Surrogate-model predictions

{"compound": "c-Si", "system": "interstitial Cr next to interstitial H", "method": "ML-HSE06", "binding energy associated with Cr_i(+1) + H_i(-1) → Cr_i–H_i(0) [eV]": 1.61}
{"compound": "2H-MoS2", "space_group": "P63/mmc", "system": "Lu on Mo's site next to Re on Mo's site", "method": "ML-predicted HSE06", "binding energy (positive if they attract) (between neutral defects) [eV]": 1.44}
{"compound": "2H-AlN", "system": "Br on N's site next to Sn on Al's site", "method": "surrogate HSE06", "binding energy of the neutral pair [eV]": 1.59}
{"compound": "4H-SiC", "system": "I on C's site next to P on Si's site", "method": "ML-HSE06", "pair binding energy at total charge +4 [eV]": -1.67}
{"compound": "monoclinic ZrO2", "system": "manganese atom at an interstitial site beside chlorine substituting for oxygen", "method": "ML-predicted HSE06", "charge-conserving binding energy for Cl_O(+1) + Mn_i(+3) → Cl_O–Mn_i(+4) [eV]": -0.37}
{"compound": "α-quartz SiO2", "system": "interstitial Li beside F substituting for O", "method": "ML-HSE06", "binding energy (positive if they attract) (F_O(-1) + Li_i(+1) → F_O–Li_i(0)) [eV]": 1.76}
{"compound": "zinc-blende SiGe", "space_group": "F-43m", "system": "B on Ge's site next to interstitial Cr, an ordered alloy", "method": "ML-HSE06", "binding energy of the 0 complex [eV]": 0.51}
{"compound": "zinc-blende GaAs", "system": "beryllium interstitial paired with interstitial hydrogen", "method": "surrogate HSE06", "binding energy (positive if they attract) (Be_i(+2) + H_i(-1) → Be_i–H_i(+1)) [eV]": 1.84}
{"compound": "monoclinic Ga2O3", "system": "chlorine substituting for oxygen next to phosphorus replacing an oxygen atom", "method": "ML-predicted HSE06", "binding energy (attraction positive) for Cl_O(+1) + P_O(+4) → Cl_O–P_O(+5) [eV]": -0.87}
{"compound": "monoclinic HfO2", "system": "B on Hf's site next to K on Hf's site", "method": "ML-HSE06", "fixed-charge binding energy for B_Hf(0) + K_Hf(+1) → B_Hf–K_Hf(+1) [eV]": 2.06}
{"compound": "quartz-type GeO2", "system": "Mg replacing a Ge atom paired with N in place of one O atom", "method": "estimated HSE06", "binding energy (positive if they attract) (Mg_Ge(0) + N_O(+2) → Mg_Ge–N_O(+2)) [eV]": 3.64}
{"compound": "diamond", "system": "N at a site normally held by C paired with substitutional Bi on the C site at nearest-neighbour distance", "method": "ML-estimated HSE06", "binding energy for E_F pinned at mid-gap [eV]": 1.67}
{"compound": "β-Si3N4", "system": "C on N's site next to Ga on N's site", "method": "surrogate HSE06", "pair binding energy (C_N(-1) + Ga_N(0) → C_N–Ga_N(-1)) [eV]": 0.68}
{"compound": "rutile SnO2", "system": "nearest-neighbor pair of a missing O atom and Sr in place of one Sn atom", "method": "surrogate HSE06", "binding energy (positive if they attract) (between neutral defects) [eV]": 5.29}
{"compound": "cubic BN", "system": "nearest-neighbour configuration of a single Sc atom replacing B and the Mg-on-B substitution", "method": "ML-estimated HSE06", "binding energy (positive if they attract) (Mg_B(0) + Sc_B(0) → Mg_B–Sc_B(0)) [eV]": 0.42}
{"compound": "HfZrO4", "space_group": "Pc", "system": "nearest-neighbor pair of Y substituting for Zr and K at a Zr site, an ordered alloy", "method": "ML-predicted HSE06", "reaction energy gain for K_Zr(+1) + Y_Zr(-1) → K_Zr–Y_Zr(0) [eV]": 0.2}
{"compound": "cubic In2O3", "system": "Hf on In's site next to W on In's site", "method": "ML-predicted HSE06", "binding energy (positive if they attract) (Hf_In(+1) + W_In(+3) + e⁻ → Hf_In–W_In(+3)) [eV]": -0.53}
{"compound": "alpha-Al2O3", "space_group": "R-3c", "system": "Fe on Al's site next to interstitial H", "method": "ML-HSE06", "binding energy with the Fermi level at the valence band's top [eV]": -0.78}
{"compound": "InGaZnO4", "space_group": "P2/m", "system": "K on the Ga sublattice directly beside a single Cr interstitial, an ordered alloy", "method": "ML-HSE06", "pair binding energy at total charge -1 [eV]": 1.22}
{"compound": "2H-WS2", "system": "substitutional Ca on the W sublattice next to an extra, interstitial Na atom", "method": "surrogate HSE06", "binding energy (positive if they attract) (Fermi level at the conduction band's bottom) [eV]": 1.02}
{"compound": "wurtzite ZnO", "system": "S_O-Te_O pair", "method": "surrogate HSE06", "binding energy (attraction positive) for S_O(0) + Te_O(0) → S_O–Te_O(0) [eV]": 0.06}
{"compound": "wurtzite GaN", "space_group": "P63mc", "system": "Ni interstitial paired with interstitial H at nearest-neighbour distance", "method": "ML-estimated HSE06", "binding energy for H_i(+1) + Ni_i(+2) → H_i–Ni_i(+3) [eV]": -0.9}
{"compound": "bixbyite Sc2O3", "system": "nearest-neighbor pair of a C atom at an interstitial site and a Cu atom occupying a Sc site", "method": "estimated HSE06", "binding energy (positive if they attract) (between neutral defects) [eV]": 4.38}
{"compound": "zinc-blende BAs", "system": "Li_B-Y_B pair", "method": "estimated HSE06", "binding energy when E_F lies at the valence band's top [eV]": 0.78}
{"compound": "rutile TiO2", "system": "Ca substituting for Ti next to Si replacing a Ti atom", "method": "ML-estimated HSE06", "complex binding energy, Ca_Ti(0) + Si_Ti(0) → Ca_Ti–Si_Ti(0) [eV]": 0.54}
{"compound": "zinc-blende InP", "system": "1NN complex of Sn on the In sublattice with F substituting for P", "method": "estimated HSE06", "complex binding energy, F_P(+2) + Sn_In(+1) → F_P–Sn_In(+3) [eV]": -0.7}
{"compound": "diamond-cubic Ge", "space_group": "Fd-3m", "system": "nearest-neighbour pair of the V_Ge defect and the Co interstitial", "method": "ML-predicted HSE06", "defect-pair binding energy for v_Ge(-4) + Co_i(+1) → v_Ge–Co_i(-3) [eV]": 1.73}
{"compound": "hexagonal La2O3", "system": "Zn-on-La substitution with C substituting for O as its nearest neighbour", "method": "ML-predicted HSE06", "pair binding energy (C_O(+4) + Zn_La(-1) → C_O–Zn_La(+3)) [eV]": 2.62}